Neural-network predictions for possibly hypothetical materials.

With ML-DFT (r2SCAN), we obtain for amorphous Si51Al39Y10 oxide (remark: a learned potential made the glass) a formation energy per atom (ΔE_f) of -3.1 eV/atom.

Calculations on glassy Ta0.57Sr0.43Ox with ML-DFT (r2SCAN) (remark: a learned potential made the glass) yield a formation energy per atom (ΔE_f) of -3.1 eV/atom.

With ML-DFT (r2SCAN), we obtain for amorphous Be84Ca10Y6 oxynitride with 26% N (remark: a learned potential made the glass) a formation energy per atom (ΔE_f) of -2.5 eV/atom.

With ML-r²SCAN+D3, we obtain for glassy Ga–Ge–S (9 at.% Ga, 17 at.% Ge and 74 at.% S) (remark: a learned potential made the glass) a formation energy per atom (ΔE_f) of -0.2 eV/atom.

Calculations on amorphous Si89Ta11 oxynitride with 10% N with ML-DFT (r2SCAN) (remark: a learned potential made the glass) yield a formation energy per atom (ΔE_f) of -2.7 eV/atom.

With ML-DFT (r2SCAN), we obtain for glassy Ta-Si-Y-O-N (cation ratio Ta:Si:Y = 43:42:15, N/(N+O) = 0.4) (remark: a learned potential made the glass) a formation energy per atom (ΔE_f) of -2.2 eV/atom.

With ML-r²SCAN+D3, we obtain for glassy Ga–Ge–Si–S (39 at.% Ga, 29 at.% Ge, 11 at.% Si and 21 at.% S) (remark: a learned potential made the glass) a formation energy per atom (ΔE_f) of -0.3 eV/atom.

Calculations on glassy Al-Si-Ti-O-N (cation ratio Al:Si:Ti = 49:28:23, N/(N+O) = 0.3) with ML-DFT (r2SCAN) (remark: a learned potential made the glass) yield a formation energy per atom (ΔE_f) of -2.4 eV/atom.

With ML-DFT (r2SCAN), we obtain for glassy SiYTaOx (Si:Y:Ta = 82:10:8) (remark: a learned potential made the glass) a formation energy per atom (ΔE_f) of -3.0 eV/atom.

With ML-r²SCAN+D3, we obtain for glassy Ge–As–Sb–Te–Se (31 at.% Ge, 15 at.% As, 13 at.% Sb, 13 at.% Te and 28 at.% Se) (remark: a learned potential made the glass) a formation energy per atom (ΔE_f) of 0.0 eV/atom.

With ML-r²SCAN+D3, we obtain for glassy As–P–Te–Se (16 at.% As, 11 at.% P, 48 at.% Te and 25 at.% Se) (remark: a learned potential made the glass) a formation energy per atom (ΔE_f) of 0.1 eV/atom.

With ML-DFT (r2SCAN), we obtain for glassy Mg0.46La0.4Si0.14Ox (remark: a learned potential made the glass) a formation energy per atom (ΔE_f) of -3.2 eV/atom.

With ML-r²SCAN+D3, we obtain for glassy Ga–Ge–Te–Se (8 at.% Ga, 14 at.% Ge, 36 at.% Te and 42 at.% Se) (remark: a learned potential made the glass) a formation energy per atom (ΔE_f) of -0.1 eV/atom.

Calculations on glassy Ge–Si–Sb–Te–Se (19 at.% Ge, 18 at.% Si, 12 at.% Sb, 21 at.% Te and 30 at.% Se) with ML-r²SCAN+D3 (remark: a learned potential made the glass) yield a formation energy per atom (ΔE_f) of -0.1 eV/atom.

Calculations on amorphous Ge14Si9Sb5S57Se15 with ML-r²SCAN+D3 (remark: a learned potential made the glass) yield a formation energy per atom (ΔE_f) of -0.3 eV/atom.

Calculations on glassy Al-Si-Y-O-N (cation ratio Al:Si:Y = 42:41:17, N/(N+O) = 0.06) with ML-DFT (r2SCAN) (remark: a learned potential made the glass) yield a formation energy per atom (ΔE_f) of -3.0 eV/atom.

Calculations on amorphous Si64Mg36 oxynitride with 37% N with ML-DFT (r2SCAN) (remark: a learned potential made the glass) yield a formation energy per atom (ΔE_f) of -2.2 eV/atom.

Calculations on glassy Te–S (24 at.% Te and 76 at.% S) with ML-r²SCAN+D3 (remark: a learned potential made the glass) yield a formation energy per atom (ΔE_f) of 0.1 eV/atom.

Calculations on amorphous Te53Se47 with ML-r²SCAN+D3 (remark: a learned potential made the glass) yield a formation energy per atom (ΔE_f) of 0.1 eV/atom.

Calculations on glassy Si–Te–S (12 at.% Si, 41 at.% Te and 47 at.% S) with ML-r²SCAN+D3 (remark: a learned potential made the glass) yield a formation energy per atom (ΔE_f) of -0.2 eV/atom.

With ML-DFT (r2SCAN), we obtain for glassy Si0.54La0.4Mg0.06Ox (remark: a learned potential made the glass) a formation energy per atom (ΔE_f) of -3.3 eV/atom.

With ML-DFT (r2SCAN), we obtain for glassy Ge-Sr-O-N (cation ratio Ge:Sr = 65:35, N/(N+O) = 0.08) (remark: a learned potential made the glass) a formation energy per atom (ΔE_f) of -2.3 eV/atom.

With ML-r²SCAN+D3, we obtain for amorphous Si29Sb17Se47S7 (remark: a learned potential made the glass) a formation energy per atom (ΔE_f) of -0.3 eV/atom.

Calculations on glassy Si0.55Al0.33Y0.12Ox with ML-DFT (r2SCAN) (remark: a learned potential made the glass) yield a formation energy per atom (ΔE_f) of -3.1 eV/atom.